Estimates, from a fitted model

For each compound: ML-estimated bandgap [electronvolts]; ML-estimated linear thermal expansivity [×10⁻⁶ K⁻¹]; ML-estimated formation enthalpy [eV/atom]; ML-estimated thermal conductivity k [W/(cm K)]; ML-estimated Debye θ [kelvins]
Ba0.005PIn0.995O4: 5.0 7.6 -2.36 0.077 477
P2₁/m Fe₂AlLiS₄: 1.5 13.1 -1.01 0.0280 325
Cs2NiSe6O2: 1.5 27.7 -0.71 0.0078 141
Cs₂I₆Se: 1.3 45.2 -0.77 0.00416 103
Ta₀.₁Cu₃Mo₀.₉Se₄: 1.7 12.2 -0.42 0.0357 224
Bi3GaTe6: 0.25 16.9 -0.26 0.0072 152
Ga₀.₈₉Sb₁.₁₁O₀.₀₃: 0.55 8.6 -0.19 0.0422 244
HoAg₀.₉₂Cu₀.₀₈Te₂: 1.2 13.2 -1.01 0.0076 183
HgAg₂GeTe₄: 0.39 7.9 -0.11 0.0067 151
Sr0.2Pb0.8Se: 0.69 19.1 -0.83 0.0095 181
Ca₂V₂Zn₀.₉₅Mg₀.₀₅O₈: 3.1 10.0 -2.75 0.0203 429
Ta₂Ba₂O₇: 4.0 10.7 -3.31 0.0175 354
MoNa₅O₄N: 3.0 24.7 -1.62 0.0204 372
Pb₂SnSe₃F₂: 1.5 18.9 -1.19 0.0071 174
C2/m Ag₇BaCs₃S₆: 1.6 24.9 -0.80 0.00268 169
Fm-3m Ni₀.₉₂Fe₀.₀₈O: 3.7 11.1 -1.29 0.145 588